1. CsS(010)/MgO(100) interface: ML-r2SCAN+rVV10 with HSE06 band edges CBO (CsS − MgO) -2.49 eV